Estimates for ideal, clean interfaces

Compound; Theory; Remark; Work of separation per unit area [J m⁻²]
η′-Cu6Sn5(001) on top of tetragonal Mn3Ga(001); ML-r2SCAN+rVV10; -; 2.69
orthorhombic As2O5(100) on top of cubic CoO(100); ML-r2SCAN+rVV10; -; 1.35
R-3m PtCoO2(0001) on C2/m CuAl(10-1); ML-r2SCAN+rVV10; -; 5.53
vacancy-ordered double perovskite Cs2ZrCl6(110) on top of cubic Bi2Sn2O7(110); ML-r2SCAN+rVV10; -; 0.39
tetragonal YSi2(001) on top of tetragonal ZrS(001); ML-r2SCAN+rVV10; -; 0.72
Cmce Ga(111) on Pbcn W2C(101); ML-r2SCAN+rVV10; -; 3.45
tetragonal TiAl(110) on top of tetragonal Ba2SnO4(001); ML-r2SCAN+rVV10; this method failed a lab check: work of separation; 1.56
tetragonal Sn(101) on top of D03 Fe3Al(110); ML-r2SCAN+rVV10; -; 2.43